Machine-learning estimates, not calculations

## Th(110) (Fm3̄m) on a NiGe(011) (Pnma) substrate
estimated r²SCAN+rVV10 results
separation work: 3.14 J/m^2

## V₃S(110) (I4̄2m) on a NbAs(001) (I4₁md) substrate
estimated r²SCAN+rVV10 results
separation work: 3.81 J/m^2

## P63/mmc Pt2B(0001) on P-3m1 CaCd2As2(10-11)
estimated r²SCAN+rVV10 results
remark: this method failed a lab check: work of separation
separation work: 1.84 J/m^2

## P21/c Pt5Se4(001) on Pm-3m CoAl(110)
estimated r²SCAN+rVV10 results
separation work: 2.12 J/m^2

## Hf(101̄0) (P6₃/mmc) on a Ba₂ZnAs₂(010) (Ibam) substrate
estimated r²SCAN+rVV10 results
remark: this method failed a lab check: work of separation
separation work: 1.33 J/m^2

## I41md TaAs(101) on P63/mcm Hf5Ge3(10-11)
estimated r²SCAN+rVV10 results
separation work: 3.02 J/m^2

## P63/mmc Ti2AlC(0001) on Pnma La2TiO5(001)
estimated r²SCAN+rVV10 results
remark: this method failed a lab check: work of separation
separation work: 2.43 J/m^2

## I4/mmm WSi2(110) on R-3m YOF(0001)
estimated r²SCAN+rVV10 results
remark: this method failed a lab check: work of separation
separation work: 0.55 J/m^2

## R-3c TeO3(10-11) on P-31m CaSb2O6(11-20)
estimated r²SCAN+rVV10 results
separation work: 1.99 J/m^2

## Pt(001) on W2C(111) (ζ-Fe2N structure)
estimated r²SCAN+rVV10 results
remark: this method has passed no lab check, and failed one on pairs that react
ideal work of separation (W_sep): 4.53 J/m^2

## Pd₇Se₄(010) (P2₁2₁2) on a Pt₂Si₃(0001) (P6₃/mmc) substrate
estimated r²SCAN+rVV10 results
separation work: 2.54 J/m^2

## Pd(001) bonded to LaGaO₃(100)
estimated r²SCAN+rVV10 results
remark: this method failed a lab check: a work of adhesion's change between two substrates
ideal work of separation (W_sep): 1.56 J/m^2

## Nb₃Sn(110) (Pm3̄n) on a Lu(0001) (P6₃/mmc) substrate
estimated r²SCAN+rVV10 results
separation work: 3.32 J/m^2

## LuPd(100) (Pm3̄m) on an InSe(0001) (P6̄m2) substrate
estimated r²SCAN+rVV10 results
remark: this method failed a lab check: work of separation
separation work: 2.26 J/m^2

## Au(110) (Fm3̄m) on a Li₂Te(110) (Fm3̄m) substrate
estimated r²SCAN+rVV10 results
remark: this method failed a lab check: work of separation
separation work: 1.1 J/m^2

## CoAl(110) (Pm3̄m) on a HfS₃(001) (P2₁/m) substrate
estimated r²SCAN+rVV10 results
remark: this method failed a lab check: work of separation
separation work: 1.23 J/m^2

## P63/mcm Hf5Si3(10-10) on R3m MoS2(0001)
estimated r²SCAN+rVV10 results
remark: this method failed a lab check: work of separation
separation work: 1.99 J/m^2

## Pm-3m SrTl(100) on F-43m CuI(100)
estimated r²SCAN+rVV10 results
remark: this method failed a lab check: work of separation
separation work: 1.14 J/m^2

## HoTl(111) (Pm3̄m) on a CaCd₂Sb₂(101̄1) (P3̄m1) substrate
estimated r²SCAN+rVV10 results
remark: this method failed a lab check: work of separation
separation work: 1.44 J/m^2

## R-3c Ti2O3(0001) on Im-3m Fe(111)
estimated r²SCAN+rVV10 results
separation work: 2 J/m^2

## VTc(110) (Pm3̄m) on a TiO₂(110) (P4₂/mnm) substrate
estimated r²SCAN+rVV10 results
remark: this method failed a lab check: work of separation
separation work: 2.23 J/m^2

## Im-3m Nb(110) on R-3c RhF3(01-12)
estimated r²SCAN+rVV10 results
remark: this method failed a lab check: work of separation
separation work: 3.41 J/m^2

## Fd-3m SrPd2(100) on Fd-3m Pd13Te3(100)
estimated r²SCAN+rVV10 results
separation work: 2.88 J/m^2

## RuAl(110) bonded to V₂C(111)
estimated r²SCAN+rVV10 results
remark: this method has passed no lab check, and failed one on pairs that react
ideal work of separation (W_sep): 3.94 J/m^2